A machine-learned model estimated all of the following values to approximate the stated functional; they are not calculations or measurements. Some random noise has been added.

For the interfacial dopant segregation energy for interstitial vanadium at the buried interface of Pt3Si-covered Ge(001) (remark: an idealized interface), the ML-estimated r2SCAN value is -3.5 eV.
Based on ML-estimated HSE06, the total cluster binding energy for a vacancy with two Be and two Sb on neighbouring lattice sites in Ge (Fd-3m) (remark: all defects neutral) is estimated at 4.8 eV.
For the TiN(001)/Zr-ended orthorhombic perovskite-type SrZrO3(010) stack with B at a dose of 1.1e15 cm^-2 between the layers (remark: this method failed a lab check: a work of adhesion's change between two substrates), we find the ML-estimated r2SCAN+rVV10 relaxed interfacial work of separation to be 1.94 J/m2.
Our ML-estimated r2SCAN estimate of the dopant segregation energy for interstitial vanadium at the Si(110) face beneath a layer of IrSi (MnP type) (remark: an idealized interface) is -1.8 eV.
The binding energy (drop in energy from two distant neutral defects to one neutral pair) obtained with ML-estimated HSE06 for the first-neighbour pair formed by Pt on a host lattice site and the Pd interstitial in C is about 3.52 eV.
When the Ru-on-Ge substitution in the first coordination shell of an interstitial Al atom in SiGe, ordered as zinc blende (the real alloy is random) (remark: all defects neutral) is treated with ML-estimated HSE06, the pairwise binding energy is 2.7 eV.
